Surrogate-model predictions for materials that may not exist (not first-principles results)

[ML-r2SCAN] Ba₅Ga (space group No. 123): unscreened plasma energy of free electrons = 1.96 eV
[ML-r2SCAN] AlSi₂Te₉ (space group No. 123): unscreened plasma energy of free electrons = 3.43 eV
[ML-r2SCAN] Ba₂La₅Zn (space group No. 187): unscreened plasma energy of free electrons = 1.99 eV
[ML-r2SCAN] Pd₇Rh (space group No. 225): unscreened plasma energy of free electrons = 6.14 eV
[ML-r2SCAN] AlCoZr₆ (space group No. 139): unscreened plasma energy of free electrons = 2.80 eV
[ML-r2SCAN] TiNbCAs (space group P63mc): unscreened plasma energy of free electrons = 2.73 eV
[ML-r2SCAN] BiCaGa₂ (space group No. 123): unscreened plasma energy of free electrons = 6.84 eV
[ML-r2SCAN] Ni3In2Sn (space group Pmma): unscreened plasma energy of free electrons = 4.94 eV